Estimates from a network trained on simulations for possibly hypothetical materials (not first-principles results).

| formula | space group | case | method | remark | result |
|---|---|---|---|---|---|
| KTl2F3 | Immm | - | ML-r2SCAN | - | electron effective mass along the c axis 0.74 m₀ |
| Cs2PbSi | R3m, rhombohedral | - | ML-HSE06 | - | estimated Eg^dir (with SOC) 1.04 eV |
| K12Y3Zr4Bi9S32 | Cm, monoclinic | - | ML-r2SCAN+rVV10 | - | ωLO,max at Γ 346 1/cm |
| Pm-3m PrCd(100) on P-3m1 La2O3(0001), fit 3 | - | - | ML-r2SCAN+rVV10 | - | interface dipole 0.97 eV |
| BaPd(CO3)F2 | P21/m, monoclinic | at 300 K | ML-r2SCAN | - | lattice thermal conductivity κL for 100 nm grains 1.16 W m⁻¹ K⁻¹ |
| BaCuZr | P-6m2, hexagonal | - | ML-r2SCAN | - | width of the hyperbolic region 0.000 eV |
| Ta3V3Pt2 | Pmm2, orthorhombic | - | ML-r2SCAN | - | ρ0λ product 20.0 ×10⁻¹⁶ Ω m² |
| K7Mg2CuSi9 | P21/c, monoclinic | - | ML-r2SCAN | - | B/G 1.72 |
| MgNbV5Te13 | P21/m, monoclinic | - | ML-r2SCAN+rVV10 | - | ρλ along the worst axis 177 ×10⁻¹⁶ Ω m² |
| Cu2Ge5Au5 | C2/m, monoclinic | - | ML-r2SCAN | - | interband ε2 at 2 eV 21.5 |
| RbMnScSe3 | Cmcm, orthorhombic | - | ML-DD-r2SCANH with spin-orbit coupling | - | Eg^dir − Eg (DD-r2SCANH) 0.086 eV |
| Sc6RhZn2 | Immm, orthorhombic | - | ML-r2SCAN | - | ρλ product along the best axis 25.7 ×10⁻¹⁶ Ω m² |
| Nb12Zn3Bi | Pmmm, orthorhombic | - | ML-r2SCAN | - | plasmonic quality factor −ε1/ε2 at 633 nm 0.12 |
| La4Al3ZnPd3 | Cmce, orthorhombic | - | ML-r2SCAN | - | C44 24.3 GPa |
| InGaO3(0001)/ZnSb(001) | - | - | ML-r2SCAN+rVV10 | - | interface dipole 0.02 eV |
| PbCd6In8Se20 | P-1, triclinic | - | ML-r2SCAN | - | E 37.0 GPa |
| Mg4RhAu2In | R-3m, rhombohedral | - | ML-r2SCAN | - | bulk modulus 83 GPa |
| Ca5Cu2Cd | I4/mcm, tetragonal | - | ML-r2SCAN | - | plasmonic quality factor −ε1/ε2 at 633 nm 1.47 |
| Ba6AuP2N | P21/c, monoclinic | - | ML-r2SCAN+rVV10 | - | ρ0λ product 221 ×10⁻¹⁶ Ω m² |
| BaAg2GeS4 | I222, orthorhombic | - | ML-r2SCAN | - | E_coh 3.83 eV atom⁻¹ |
| K2Cu7NiO7 | P21/c, monoclinic | - | ML-r2SCAN+U | - | maximum sphere-projected spin moment 1.50 μB |
| iron sesquisulfide | Cmcm, orthorhombic | - | ML-r2SCAN+U | - | energy change from FM to the most stable non-FM ordering -280 meV per magnetic atom |
| Rb2PbS3 | C2/m, monoclinic | at 300 K | ML-r2SCAN | - | heat-capacity-weighted mean anharmonic linewidth relative to frequency (%) 6.26 |
| YTiSc | P4/nmm, tetragonal | - | ML-r2SCAN | probably metallic, and in good metals electrons carry most of the heat | minimum lattice thermal conductivity κ_min 0.632 W m⁻¹ K⁻¹ |